Estimates for ideal, clean interfaces

HoTl(111) [Pm-3m] grown on Nb3Si2(110) [P4/mbm] by ML-estimated r2SCAN+rVV10 -> work of separation 3.2 J/m²
Be(0001) [P6_3/mmc] grown on YB6(111) [Pm-3m] by ML-estimated r2SCAN+rVV10 -> work of separation 2.6 J/m²
Ta2AlC(0001) [P6_3/mmc] grown on As2Te3(001) [C2/m] by ML-estimated r2SCAN+rVV10 (remark: this method failed a lab check: work of separation) -> work of separation 3 J/m²
Sr3Sn2O7(100) [Cmcm] grown on BeTe(100) [F-43m] by ML-estimated r2SCAN+rVV10 -> work of separation 1.7 J/m²
In4Sn3O12(001) [P-1] grown on AgBr(100) [Fm-3m] by ML-estimated r2SCAN+rVV10 -> work of separation 0.7 J/m²
I4/mcm CuAl2(101) on I4/mmm NbGa3(101) by ML-estimated r2SCAN+rVV10 -> work of separation 2.9 J/m²
Ta4AlC3(0001) [P6_3/mmc] grown on RuSb2(010) [Pnnm] by ML-estimated r2SCAN+rVV10 (remark: this method failed a lab check: work of separation) -> work of separation 2.8 J/m²
ZnTe(110) [F-43m] grown on GdGaO3(001) [Pnma] by ML-estimated r2SCAN+rVV10 -> work of separation 0.6 J/m²
FeAs2(001) [Pnnm] grown on CaSnF6(01-12) [R-3] by ML-estimated r2SCAN+rVV10 -> work of separation 0.8 J/m²
Au(001) on B-ended AlB2(0001) (aluminium diboride structure) by ML-estimated r2SCAN+rVV10 (remark: this method has passed no lab check, and failed one on pairs that react) -> work of separation 2.1 J/m²
C(0001) [P6_3/mmc] grown on Ba2SnO4(001) [I4/mmm] by ML-estimated r2SCAN+rVV10 (remark: this method failed a lab check: work of separation) -> work of separation 0.4 J/m²
P63/mmc Cd(0001) on Pm-3m VRh3(100) by ML-estimated r2SCAN+rVV10 -> work of separation 3.1 J/m²
I4/mmm Ba2ZrO4(001) on I4/mcm TlInTe2(110) by ML-estimated r2SCAN+rVV10 -> work of separation 0.4 J/m²
film of Ag(001) on HfC(110) by ML-estimated r2SCAN+rVV10 (remark: this method has passed no lab check, and failed one on pairs that react) -> work of separation 2.4 J/m²
Mo5Si3(100) [I4/mcm] grown on Ti9Se2(010) [Pbam] by ML-estimated r2SCAN+rVV10 -> work of separation 3.2 J/m²
Nb4O5(201) [P4_2/nmc] grown on ZnWO4(110) [P2/c] by ML-estimated r2SCAN+rVV10 (remark: this method failed a lab check: work of separation) -> work of separation 1.8 J/m²
PtCoO2(0001) [R-3m] grown on Ba3As2O8(0001) [R-3m] by ML-estimated r2SCAN+rVV10 (remark: this method failed a lab check: work of separation) -> work of separation 1.3 J/m²
P4132 Nb3Al2C(110) on Fm-3m Co2FeAl(110) by ML-estimated r2SCAN+rVV10 -> work of separation 3.6 J/m²
TaGe2(10-10) [P6_222] grown on Ru(0001) [P6_3/mmc] by ML-estimated r2SCAN+rVV10 -> work of separation 3.7 J/m²
Ta2GaC(0001) [P6_3/mmc] grown on CaF2(110) [Fm-3m] by ML-estimated r2SCAN+rVV10 (remark: this method failed a lab check: work of separation) -> work of separation 0.8 J/m²
ScPt3(110) [Pm-3m] grown on YMg(110) [Pm-3m] by ML-estimated r2SCAN+rVV10 -> work of separation 4.9 J/m²
Pt(111) [Fm-3m] grown on CaAg(010) [Cmcm] by ML-estimated r2SCAN+rVV10 -> work of separation 3.1 J/m²
P63/mmc NiSb(10-11) on Fm-3m HgF2(111) by ML-estimated r2SCAN+rVV10 (remark: this method failed a lab check: work of separation) -> work of separation 1.6 J/m²
HfSiO4(100) [I4_1/amd] grown on YPO4(100) [I4_1/amd] by ML-estimated r2SCAN+rVV10 -> work of separation 2.2 J/m²